Values estimated by a neural network for possibly hypothetical materials (not first-principles results):

Within ML-r2SCAN, SiGe(110) contacted by FeB₄ is found to have an interface energy E_int of 1.4 J/m². Within ML-r2SCAN, ScNiGa2 on Ge(111) is found to have an interface energy E_int of 0.5 J/m². Within ML-r2SCAN, CdSe(0001̄) contacted by TiRe is found to have an interface energy E_int of 0.1 J/m². TiRe on InGaAs2(110) was studied in ML-r2SCAN, where its interface energy E_int equals 0.3 J/m².